Values estimated by a neural network for materials that may not exist (not simulated directly)

Calculations on the (001) facet of orthorhombic RhCl2F (Immm) with ML-r2SCAN+U+rVV10 yield an ionization potential of 7.19 eV.
With ML-r2SCAN, we obtain for the (100) facet of triclinic MoNdO4Br (P-1) (remark: 4f levels left out) an ionization potential of 7.81 eV.